# Neural-network predictions for known or invented materials (not calculations)

an ML model of a dielectric-dependent hybrid+SOC predicts that the BiScO3/BaSnO3 heterojunction on SrTiO3(001) (remark: this method failed a lab check) has a conduction band discontinuity ΔE_c (positive if higher in the second layer) of -1.37 eV.

an ML model of a dielectric-dependent hybrid+SOC gives the LaAlO3/CaZr0.5Ti0.5O3 heterojunction on K0.5Ag0.5TaO3(001) (remark: this method failed a lab check) a conduction band discontinuity ΔE_c (positive if higher in the second layer) of -0.74 eV.

an ML model of a dielectric-dependent hybrid+SOC gives the β-AlGaO3/β-Al0.75In0.5Ga0.75O3 heterojunction on β-Ga2O3(001) (remark: this method failed a lab check) a conduction band discontinuity ΔE_c (positive if higher in the second layer) of -0.84 eV.

an ML model of a dielectric-dependent hybrid+SOC predicts that the La0.5Y0.5ScO3/K0.5Na0.5Ta0.75Nb0.25O3 heterojunction on Ca0.5Pb0.5Zr0.5Ge0.5O3(001) (remark: this method failed a lab check) has a conduction band discontinuity ΔE_c (positive if higher in the second layer) of -2.81 eV.

an ML model of a dielectric-dependent hybrid+SOC gives Sr0.5Ca0.5Zr0.5Ti0.5O3/K0.5Ag0.5NbO3 on PbHf0.5Ge0.5O3(001) (remark: this method failed a lab check) a conduction band discontinuity ΔE_c (positive if higher in the second layer) of -1.34 eV.

an ML model of a dielectric-dependent hybrid+SOC gives the β-Al1.25In0.25Ga0.5O3/β-AlIn0.5Ga0.5O3 heterojunction on β-Ga2O3(001) (remark: this method failed a lab check) a conduction band discontinuity ΔE_c (positive if higher in the second layer) of -0.52 eV.

an ML model of a dielectric-dependent hybrid+SOC gives BaHf0.75Ge0.25O3/KTa0.5Nb0.5O3 on CaZrO3(001) (remark: this method failed a lab check) a conduction band discontinuity ΔE_c (positive if higher in the second layer) of -2.50 eV.

an ML model of a dielectric-dependent hybrid+SOC predicts that the BiGaO3/Sr0.5Pb0.5Sn0.25Ti0.75O3 heterojunction on LaAlO3(001) (remark: this method failed a lab check) has a conduction band discontinuity ΔE_c (positive if higher in the second layer) of -0.69 eV.